Approximate values from a learned model.

Calculations on YTa2O5N [Pna21] with ML-r2SCAN yield a hole mass of 4.9 m_0.
Calculations on monoclinic Gd6Sc3FeCo2O18(010) surface [P2/c] with ML-RPBE yield a RPBE-calculated oxygen adsorption energy ΔE_O* of 2.01 eV.
With ML-r2SCAN+rVV10, we obtain for YMg (100) covered by AlN (10-10) (remark: this method failed a lab check) an ideal work of separation (W_sep) of 2.40 J/m2.
Calculations on the Al0.9375Ga0.0625As/InAs heterojunction, (001) orientation, at the in-plane lattice constant of GaAs with ML-HSE06+SOC (remark: this method failed a lab check) yield a VBO (Al0.9375Ga0.0625As − InAs) of -0.85 eV.
Calculations on amorphous cobalt-phosphorus-hydrogen (55 at.% Co, 27 at.% P and 18 at.% H) with ML-r2SCAN (remark: a learned potential made the glass) yield a per-atom formation energy of -0.17 eV atom⁻¹.
With ML-r2SCAN, we obtain for tetragonal PbZr2N2 [P4/nmm] a predicted band-gap energy of 0.00 eV.
With ML-HSE06+SOC, we obtain for the Al0.3125Ga0.6875N/Mg0.3125Cd0.125Zn0.5625O heterojunction, (0001) orientation, at the in-plane lattice constant of GaN (remark: this method failed a lab check) a VBO (Al0.3125Ga0.6875N − Mg0.3125Cd0.125Zn0.5625O) of -0.06 eV.
With ML-r2SCAN, we obtain for orthorhombic Ca3Y2Zn2Pt8(110) surface [C222_1] a WF of 3.52 eV.
Calculations on AlNbO4 (001) covered by Nb2B3 (010) with ML-r2SCAN+rVV10 (remark: this method failed a lab check) yield an ideal work of separation (W_sep) of 1.85 J/m2.
Calculations on monoclinic K2NaTlO3(100) surface [P2_1/c] (from the bulk band edges) with ML-r2SCAN yield an ionisation energy of 3.61 eV.
With ML-r2SCAN+rVV10 with HSE06 band edges, we obtain for a film of TiW (100) [bcc (100)] on InGaAs2 (001) [zincblende (100)] (remark: this method failed a lab check) a Φ_Bn of 0.11 eV.
Calculations on a-La38.4Hf4.3O39.5N17.8 with ML-r2SCAN (remark: a learned potential made the glass) yield a static relative permittivity ε_r of 27.5.
With an ML model of the study of a defect (r2SCAN+rVV10, against HSE06's band edges), we obtain for interstitial H in In7GaP8 [F-43m] (remark: further charges may be stable) an energy of formation of the defect with the Fermi energy at the gap centre, in the growth limit that favours it of 1.53 eV.
Calculations on the interface between a-Hf0.8Zr0.2O2 and 1L MoS2 with ML-r2SCAN with hybrid band edges (remark: a learned potential made the glass; this method failed a lab check) yield a ΔE_c (barrier for electrons) of 2.22 eV.
Calculations on monoclinic Ac2PH3 [C2/m] with ML-r2SCAN yield a predicted band-gap energy of 1.53 eV.
With ML-r2SCAN+rVV10, we obtain for GeAsSe (001) covered by TaN (10-11) [P-62m] (remark: this method failed a lab check) an ideal work of separation (W_sep) of 1.22 J/m2.
Calculations on amorphous silicon-arsenic-tellurium (7 at.% Si, 17 at.% As and 76 at.% Te) with an ML model of a learned potential yield a ρ of 5.37 g/cm^3.
With ML-r2SCAN+rVV10, we obtain for a bilayer of ThS3 (remark: this method failed a lab check) a work of adhesion (W_ad) of 0.279 J/m2.
With ML-r2SCAN+rVV10, we obtain for P63/mmc Cr2AlC(10-10) on P-3m1 TiTe2(0001) (remark: this method failed a lab check) an ideal work of separation (W_sep) of 0.78 J/m2.
With ML-r2SCAN, we obtain for trigonal Pr2Sn2O7 [P3_1] an electron effective mass m* of 0.41 m_0.
With ML-r2SCAN+U, we obtain for rhombohedral La4FeGa3O12(01-12) surface [R-3c] (from the bulk band edges) an ionisation energy of 5.27 eV.
Calculations on orthorhombic W2MoB4 [Immm] with ML-r2SCAN, from the Fermi surface yield a mean intraband plasma frequency of 6.23 eV.
Calculations on monoclinic KAgBiCl5 [C2/c] with ML-r2SCAN+rVV10 yield a predicted band-gap energy of 2.89 eV.
With ML-r2SCAN+D3, we obtain for amorphous gallium-germanium-arsenic-selenium (29 at.% Ga, 9 at.% Ge, 11 at.% As and 51 at.% Se) (remark: a learned potential made the glass) a predicted gap without tail states of 1.83 eV.
With ML-r2SCAN+rVV10, we obtain for the Nb (110)/NbSi2 (11−21) (C40 type) interface (remark: this method failed a lab check) a separation work of 4.29 J/m2.
Calculations on orthorhombic C6H2K2As2O4 [Pnma] with ML-r2SCAN+rVV10 yield a predicted band-gap energy of 2.85 eV.
With ML-r2SCAN+rVV10, we obtain for the 1L α-In2Se3 (tetrahedral In down)/HfSiS interface an unrelaxed interfacial cleavage energy of 0.29 J/m2.
Calculations on AsB2C6 [P6/mmm] with ML-HSE06 yield a predicted band-gap energy of 0.00 eV.
Calculations on Na2Se (111) on a Ba3Nb2O8 (01-12) substrate with ML-r2SCAN+rVV10 with HSE06 band edges yield a VBO (Na2Se − Ba3Nb2O8) of 2.51 eV.
Calculations on monoclinic Tl2SiS3 [C2/m] with ML-HSE06 yield a predicted band-gap energy of 2.50 eV.
With ML-r2SCAN, we obtain for NaCaRhF6 [P312] a hole mass of 31.3 m_0.
Calculations on amorphous C50B33Mg17 at 2.527 g/cm³ with ML-r2SCAN+rVV10 (remark: a learned potential made the glass) yield a tensile modulus of 256 GPa.